Approximate values from a learned model for materials that may not exist (not first-principles results):

Formula & Symmetry & Functional & Pugh ratio (K/G) \\
\hline
Al12ReNi8Ru3 & Imm2 & ML-r²SCAN & 1.8 \\